tetragonal Rb₂MgGeO₄ (No. 82), Mg-on-Ge antisite defect (MgGe) by ML-r2SCAN with HSE06 band edges (remark: further charges may be stable) → trap level E_t − E_v (1-/0) 2.27 eV
Ba2Ge5Si3O18 (P-6), F on O's site by ML-HSE06 (remark: further charges may be stable) → trap level E_t − E_v (1-/0) 4.21 eV
rhombohedral Sr₃(PO₄)₂ (No. 166), Li dopant on a Sr site (LiSr) by ML-HSE06 (remark: further charges may be stable) → trap level E_t − E_v (1-/0) 0.52 eV
orthorhombic Mg₃WN₄ (No. 31), Si dopant on a N site (SiN) by ML-r2SCAN with HSE06 band edges (remark: further charges may be stable) → trap level E_t − E_v (1-/0) 2.79 eV
orthorhombic Cu₂ZnGeS₄ (No. 31), In dopant on a Ge site (InGe) by ML-HSE06 (remark: further charges may be stable) → trap level E_t − E_v (1-/0) 0.07 eV
alumotantite (AlTaO₄), Ir dopant on a Ta site (IrTa) by ML-DD-RSH-CAM (remark: further charges may be stable) → trap level E_t − E_v (1-/0) 2.41 eV
CaMn2F6 (P-31m), F vacancy by ML-HSE06 (remark: further charges may be stable) → trap level E_t − E_v (1-/0) 4.61 eV
hexagonal GaSb (No. 186), C dopant on a Sb site (CSb) by ML-r2SCAN+rVV10 with HSE06 band edges (remark: further charges may be stable) → trap level E_t − E_v (1-/0) 0.03 eV